## HfAlSeN [R-3m]
ML-r2SCAN meta-GGA results
predicted VBM–CBM gap: 0.00 eV

## EuFeSi [P2/m], (001) surface
ML-r2SCAN meta-GGA results
vacuum work function: 2.23 eV

## monoclinic Tl2SnPaTe4 [P2/m, no. 10]
ML-r²SCAN+rVV10 results
average electron effective mass: 3.9 m_0

## monoclinic V2Cr4Zn3C3 [Pm, no. 6]
ML-r2SCAN meta-GGA results
Drude plasma energy ħΩ_p: 1.63 eV

## Cs3Nb(O2)4 [P1]
ML-HSE06 hybrid DFT results
formation enthalpy: -1.43 eV per atom

## HgO [Fm-3m], O migration by the vacancy mechanism, charge: -2, path: the easiest
ML-r²SCAN on a learned potential's paths results
diffusion energy barrier: 0.83 eV

## HfSe2 (0001) contacted by Au (111)
ML-r²SCAN+rVV10 with HSE06 band edges results
remark: this method failed a lab check
n-type barrier height: 0.20 eV

## orthorhombic In8Se7S5 [Imm2, no. 44]
ML-r²SCAN+rVV10 results
shear modulus μ: 15.5 GPa

## monoclinic Tl2HfSi2O7 [P2_1/m, no. 11], chlorine replacing oxygen (Cl(O))
ML-HSE06 hybrid DFT results
remark: further charges may be stable
acceptor ionization energy (-/0): 3.75 eV

## Ti3Cu3IrO8 [R32], neutral Cu vacancy, Cu-rich
ML-r2SCAN meta-GGA results
E_f: -0.12 eV

## Cu2ZnGeS4 (110) contacted by NdS (100)
ML-r²SCAN+rVV10 with HSE06 band edges results
remark: this method failed a lab check; 4f levels left out
n-type barrier height: 0.57 eV

## tetragonal Cu2Au6Te [P4_2/mnm, no. 136], (301) face
ML-r2SCAN meta-GGA results
vacuum work function: 4.92 eV